ML-HSE06 gives the (101) surface plane of orthorhombic InPO4 (Pnma) (from the bulk band edges) an ionisation energy of 9.00 eV.